Estimates, from a fitted model

compound | ML-estimated lattice constant a [Å]
Ho2Pt0.97Ni0.03C2 (P-3m1), 3.824
Si0.05Ge0.95O2 (I4_1/amd), 5.183
SrSiF6 (strontium silicofluoride) (R-3m), 7.01
K2Li18Ge17 (P31m), 11.44
CsYPt4 (F-43m), 7.64
GeAs2S6 (R3), 7.55
Sr3Ni8Sn4 (P6_3mc), 5.551
EuGaNi3 (I4/mmm), 4.525
Dy2PtAl8 (P4/mmm), 4.418
Co2.48Sc0.52SbO6 (R3), 6.48
CoFe4Pd2P (I4/mcm), 6.167
HoNiSb2 (P4/nmm), 4.224
AlCo2B2C (I4/mmm), 3.136
ZrCu2Pd (Fm-3m), 5.726
CuFeF5 (I4), 7.06
TbAg2Sn (Fm-3m), 6.98
Cs5.6Rb1.4O (P-6m2), 7.60
K6CaSe4 (P6_3mc), 9.17
Ca4Au3Ge20 (Pm-3n), 9.18
YSbSe (P4/nmm), 4.097
TmSn2Cu2 (I4/mmm), 4.254
ZnMoAs2 (P63/mmc), 3.464
TmNi2B2C0.3H0.7 (I4/mmm), 6.246
Co2MnSn0.6Sb0.4 (Fm-3m), 5.978